Learned estimates of DFT results for materials that may not exist (not calculations)

1. GaAs/AlAsP (P content 50%) interface, strained to Si₀.₁₂₅Ge₀.₈₇₅ (001): ML-HSE06+SOC (remark: this method failed a lab check) valence band discontinuity ΔEv (positive if higher in GaAs) 0.76 eV
2. In₀.₉₃₇₅Al₀.₀₆₂₅As₀.₈₇₅Sb₀.₁₂₅/AlGaSb (Al content 50%) interface, strained to In₀.₆₂₅Ga₀.₃₇₅Sb (001): ML-HSE06+SOC (remark: this method failed a lab check) valence band discontinuity ΔEv (positive if higher in In₀.₉₃₇₅Al₀.₀₆₂₅As₀.₈₇₅Sb₀.₁₂₅) -0.17 eV
3. Al0.625Ga0.375As/Zn0.6875Mg0.3125S0.0625Se0.9375 on GaAs(001): ML-HSE06+SOC (remark: this method failed a lab check) valence band discontinuity ΔEv (positive if higher in Al₀.₆₂₅Ga₀.₃₇₅As) 0.94 eV
4. In₀.₂₅Ga₀.₇₅As₀.₁₈₇₅Sb₀.₈₁₂₅/AlGaSb (Al content 75%) interface, strained to GaP (001): ML-HSE06+SOC (remark: this method failed a lab check) valence band discontinuity ΔEv (positive if higher in In₀.₂₅Ga₀.₇₅As₀.₁₈₇₅Sb₀.₈₁₂₅) 0.32 eV
5. AlSb/Al₀.₆₂₅Ga₀.₃₇₅As₀.₃₇₅Sb₀.₆₂₅ interface, strained to In₀.₂₅Al₀.₇₅As (001): ML-HSE06+SOC (remark: this method failed a lab check) valence band discontinuity ΔEv (positive if higher in AlSb) 0.16 eV
6. In₀.₆₂₅Al₀.₃₇₅As₀.₉₃₇₅P₀.₀₆₂₅/AlAs interface, strained to GaAs (001): ML-HSE06+SOC (remark: this method failed a lab check) valence band discontinuity ΔEv (positive if higher in In₀.₆₂₅Al₀.₃₇₅As₀.₉₃₇₅P₀.₀₆₂₅) 0.55 eV
7. ZnSTe (Te content 12.5%)/Cd₀.₂₅Mg₀.₇₅S₀.₃₇₅Se₀.₆₂₅ interface, strained to ZnSe (001): ML-HSE06+SOC (remark: this method failed a lab check) valence band discontinuity ΔEv (positive if higher in ZnS₀.₈₇₅Te₀.₁₂₅) 0.67 eV
8. Si0.71875Ge0.28125/Zn0.6875Mg0.3125S0.625Te0.375 on Ge(110): ML-HSE06+SOC (remark: this method failed a lab check) valence band discontinuity ΔEv (positive if higher in Si₀.₇₁₈₇₅Ge₀.₂₈₁₂₅) 0.82 eV
9. In₀.₃₁₂₅Ga₀.₆₈₇₅As₀.₄₃₇₅P₀.₅₆₂₅/AlAsP (P content 43.75%) interface, strained to GaAs (001): ML-HSE06+SOC (remark: this method failed a lab check) valence band discontinuity ΔEv (positive if higher in In₀.₃₁₂₅Ga₀.₆₈₇₅As₀.₄₃₇₅P₀.₅₆₂₅) 0.50 eV
10. In₀.₁₈₇₅Al₀.₈₁₂₅As₀.₄₃₇₅P₀.₅₆₂₅/AlGaP (Al content 37.5%) interface, strained to Al₀.₆₂₅Ga₀.₃₇₅P (001): ML-HSE06+SOC (remark: this method failed a lab check) valence band discontinuity ΔEv (positive if higher in In₀.₁₈₇₅Al₀.₈₁₂₅As₀.₄₃₇₅P₀.₅₆₂₅) 0.18 eV
11. HgMgS (Hg content 62.5%)/CdSe interface, strained to CdSe₀.₈₁₂₅Te₀.₁₈₇₅ (110): ML-HSE06+SOC (remark: this method failed a lab check) valence band discontinuity ΔEv (positive if higher in Hg₀.₆₂₅Mg₀.₃₇₅S) -0.12 eV
12. SiSn (Sn content 3.125%)/MgSSe (Se content 31.25%) interface, strained to Si₀.₆₈₇₅Ge₀.₃₁₂₅ (001): ML-HSE06+SOC (remark: this method failed a lab check) valence band discontinuity ΔEv (positive if higher in Si₀.₉₆₈₇₅Sn₀.₀₃₁₂₅) 1.88 eV
13. In₀.₁₈₇₅Al₀.₇₅Ga₀.₀₆₂₅As/Ge interface, strained to GaAs (001): ML-HSE06+SOC (remark: this method failed a lab check) valence band discontinuity ΔEv (positive if higher in In₀.₁₈₇₅Al₀.₇₅Ga₀.₀₆₂₅As) -0.96 eV
14. In₀.₅₆₂₅Al₀.₀₆₂₅Ga₀.₃₇₅As/CdS₀.₆₂₅Se₀.₁₈₇₅Te₀.₁₈₇₅ interface, strained to InP (001): ML-HSE06+SOC (remark: this method failed a lab check) valence band discontinuity ΔEv (positive if higher in In₀.₅₆₂₅Al₀.₀₆₂₅Ga₀.₃₇₅As) 0.66 eV
15. GaAsSb (Sb content 50%)/AlAsSb (Sb content 50%) interface, strained to In₀.₇₅Ga₀.₂₅P (001): ML-HSE06+SOC (remark: this method failed a lab check) valence band discontinuity ΔEv (positive if higher in GaAs₀.₅Sb₀.₅) 0.45 eV
16. AlGaSb (Al content 37.5%)/InGaAs (In content 68.75%) interface, strained to In₀.₆₂₅Al₀.₃₇₅As (001): ML-HSE06+SOC (remark: this method failed a lab check) valence band discontinuity ΔEv (positive if higher in Al₀.₃₇₅Ga₀.₆₂₅Sb) 0.63 eV
17. InGaP (In content 50%)/CdMgSe (Cd content 12.5%) interface, strained to In₀.₃₇₅Al₀.₆₂₅As (001): ML-HSE06+SOC (remark: this method failed a lab check) valence band discontinuity ΔEv (positive if higher in In₀.₅Ga₀.₅P) 1.23 eV
18. Cd0.75Mg0.25S0.9375Te0.0625/AlSb on GaAs0.0625Sb0.9375(001): ML-HSE06+SOC (remark: this method failed a lab check) valence band discontinuity ΔEv (positive if higher in Cd₀.₇₅Mg₀.₂₅S₀.₉₃₇₅Te₀.₀₆₂₅) -1.52 eV
19. In0.6875Al0.3125P/CdSe on Al0.5Ga0.5As0.75Sb0.25(001): ML-HSE06+SOC (remark: this method failed a lab check) valence band discontinuity ΔEv (positive if higher in In₀.₆₈₇₅Al₀.₃₁₂₅P) 0.08 eV
20. In₀.₃₇₅Ga₀.₆₂₅As₀.₂₅P₀.₇₅/GaAs₀.₅₆₂₅P₀.₂₅Sb₀.₁₈₇₅ interface, strained to InP (001): ML-HSE06+SOC (remark: this method failed a lab check) valence band discontinuity ΔEv (positive if higher in In₀.₃₇₅Ga₀.₆₂₅As₀.₂₅P₀.₇₅) -0.36 eV
21. MgS/InGaAs (In content 68.75%) interface, strained to InP (001): ML-HSE06+SOC (remark: this method failed a lab check) valence band discontinuity ΔEv (positive if higher in MgS) -2.19 eV
22. InAlAs (In content 81.25%)/InAs interface, strained to GaSb (110): ML-HSE06+SOC (remark: this method failed a lab check) valence band discontinuity ΔEv (positive if higher in In₀.₈₁₂₅Al₀.₁₈₇₅As) -0.04 eV
23. Zn₀.₇₅Cd₀.₂₅S₀.₈₁₂₅Se₀.₁₈₇₅/InGaP (In content 50%) interface, strained to GaAs (001): ML-HSE06+SOC (remark: this method failed a lab check) valence band discontinuity ΔEv (positive if higher in Zn₀.₇₅Cd₀.₂₅S₀.₈₁₂₅Se₀.₁₈₇₅) -0.77 eV
24. InAsP (P content 6.25%)/AlP interface, strained to InP (001): ML-HSE06+SOC (remark: this method failed a lab check) valence band discontinuity ΔEv (positive if higher in InAs₀.₉₃₇₅P₀.₀₆₂₅) 0.73 eV
25. InAsP (P content 75%)/Al₀.₉₃₇₅Ga₀.₀₆₂₅As₀.₀₆₂₅Sb₀.₉₃₇₅ interface, strained to InP (110): ML-HSE06+SOC (remark: this method failed a lab check) valence band discontinuity ΔEv (positive if higher in InAs₀.₂₅P₀.₇₅) -0.75 eV
26. InAlAs (In content 18.75%)/GaAsP (P content 18.75%) interface, strained to In₀.₆₂₅Al₀.₃₇₅As (001): ML-HSE06+SOC (remark: this method failed a lab check) valence band discontinuity ΔEv (positive if higher in In₀.₁₈₇₅Al₀.₈₁₂₅As) -0.50 eV
27. In0.5Ga0.5As/In0.3125Al0.6875As0.0625P0.9375 on GaAs(001): ML-HSE06+SOC (remark: this method failed a lab check) valence band discontinuity ΔEv (positive if higher in In₀.₅Ga₀.₅As) 0.94 eV
28. InGaAs (In content 50%)/In₀.₇₅Al₀.₁₂₅Ga₀.₁₂₅As₀.₀₆₂₅P₀.₉₃₇₅ interface, strained to GaAs (001): ML-HSE06+SOC (remark: this method failed a lab check) valence band discontinuity ΔEv (positive if higher in In₀.₅Ga₀.₅As) 0.57 eV
29. Al0.875Ga0.125As0.625Sb0.375/In0.25Ga0.75As0.25Sb0.75 on AlAs0.375Sb0.625(001): ML-HSE06+SOC (remark: this method failed a lab check) valence band discontinuity ΔEv (positive if higher in Al₀.₈₇₅Ga₀.₁₂₅As₀.₆₂₅Sb₀.₃₇₅) -0.66 eV
30. MgSe/In₀.₆₈₇₅Ga₀.₃₁₂₅As₀.₁₈₇₅P₀.₈₁₂₅ interface, strained to Al₀.₇₅Ga₀.₂₅As (001): ML-HSE06+SOC (remark: this method failed a lab check) valence band discontinuity ΔEv (positive if higher in MgSe) -1.47 eV
31. In₀.₈₁₂₅Al₀.₁₈₇₅P₀.₈₇₅Sb₀.₁₂₅/AlGaSb (Al content 6.25%) interface, strained to GaP₀.₂₅Sb₀.₇₅ (110): ML-HSE06+SOC (remark: this method failed a lab check) valence band discontinuity ΔEv (positive if higher in In₀.₈₁₂₅Al₀.₁₈₇₅P₀.₈₇₅Sb₀.₁₂₅) -1.00 eV
32. GaAs/GaAsSb (Sb content 75%) interface, strained to In₀.₂₅Al₀.₂₅Ga₀.₅As₀.₃₁₂₅P₀.₆₈₇₅ (001): ML-HSE06+SOC (remark: this method failed a lab check) valence band discontinuity ΔEv (positive if higher in GaAs) -0.94 eV